Neural-network predictions for materials that may not exist (not first-principles results)

With ML-r2SCAN, we obtain for the Sr–InAlAs2 (110) interface an interfacial energy γ of -2.35 J m-2.
Calculations on NbGdBa2O6 (space group I4/m) with ML-r2SCAN yield a CBM effective mass of 0.74 m_e.
Calculations on C2/c Al2Ge2O7(11-1) on Pcca BiGaO3(100) with ML-r2SCAN+rVV10 (remark: this method failed a lab check) yield an ideal work of separation of 1.31 J m-2.
With ML-r2SCAN, we obtain for the (101) Au2Ru2Cu4MgCa24 surface (space group C2/m) a surface energy σ of 0.56 J m-2.
With ML-r2SCAN, we obtain for the (102) Sc2NiSbO6 surface (space group I212121) a surface energy σ of 0.88 J m-2.
Calculations on Hf14ZrNbO32 (space group P1) with ML-r2SCAN yield a CBM effective mass of 12.5 m_e.
With ML-r2SCAN, we obtain for CoB metallic glass (atomic ratio Co:B = 63:37) (remark: a learned potential made the glass) a material density of 7.85 g/cc.
Calculations on crystalline Zr3TiN4 deposited on amorphous Al2O3, interfacial oxygen 2 nm⁻² with ML-r2SCAN (remark: a learned potential made the glass) yield a work of separation W_sep without relaxation of 3.33 J m-2.
With ML-r2SCAN with HSE06 band edges, we obtain for Te on O's site in AlGeO3 (space group P-31m) (remark: further charges may be stable) an ε(+1/0) − Ev of 1.60 eV.
Calculations on La3Ca7Ge5N6 (space group Cmmm) with ML-r2SCAN yield a heat of formation of -1.01 eV per atom.
Calculations on RbSmS2 (space group R3) with ML-r2SCAN+rVV10 and HSE06 yield a clamped-ion dielectric permittivity ε(∞) of 4.47.
Calculations on NiDy2Ge6 (space group P3121) with ML-r2SCAN yield an ωp of 2.54 eV.
With ML-r2SCAN, we obtain for WTaNaN4 (space group P-1) an average LTC at room temperature excluding isotope scattering, from r2SCAN Boltzmann transport calculations of 4.4 W/mK.
With ML-r2SCAN with HSE06 band edges, we obtain for a N dopant on an O site in ordered In1.5Ga0.5O3 (space group Ia-3) (remark: further charges may be stable) an acceptor ionization energy (0/-1) of 1.93 eV.
Calculations on CrWV3 (space group C2/m) with ML-r2SCAN yield an electrical resistivity at 300 K of 22.8 micro-ohm cm.
With ML-r2SCAN, we obtain for TbLiSe2 (space group R-3m) (at T = 300 K) a lattice thermal conductivity κ_pure of isotopically pure material of 2.25 W/mK.
Calculations on SnAl3S2O14H6 (space group R-3m) with ML-HSE06 yield a clamped-ion dielectric permittivity ε(∞) of 2.73.
Calculations on TlRb5F6 (space group C2/m) with ML-r2SCAN yield a CBM effective mass of 1.29 m_e.
With an ML model of a dielectric-dependent hybrid with spin–orbit coupling, we obtain for Ba0.5Sr0.5Sn0.25Ge0.75O3/Ba0.5Pb0.5Sn0.25Ti0.75O3 on KNbO3(001) (remark: this method failed a lab check) a CBO (Ba0.5Pb0.5Sn0.25Ti0.75O3 relative to Ba0.5Sr0.5Sn0.25Ge0.75O3) of 1.37 eV.
Calculations on WSSe monolayer (S side down) in contact with HfSiS with ML-r2SCAN+rVV10 with HSE06 band edges (remark: this method failed a lab check) yield an n-type barrier height of 0.79 eV.
Calculations on Bi2TlO4Cl (space group P4/mmm) with ML-r2SCAN yield a K0 of 79 GPa.
With ML-r2SCAN, we obtain for the (012) Au4Pd3Ca2 surface (space group Fmmm) a surface energy σ of 1.08 J m-2.
With ML-r2SCAN+rVV10 with HSE06 band edges, we obtain for R-3c LaAlO3(01-12) on P-4m2 Si3Ge(110) [diamond structure (100)], fit 2 a VBO (LaAlO3 relative to Si3Ge) of -3.18 eV.
With ML-HSE06 with spin–orbit coupling, we obtain for the interface of InxGa1−xP (x = 0.5) with InxGa1−xAs (x = 0.1875) on MgS0.5Te0.5(110) (remark: this method failed a lab check) a VBO (In0.5Ga0.5P relative to In0.1875Ga0.8125As) of -0.36 eV.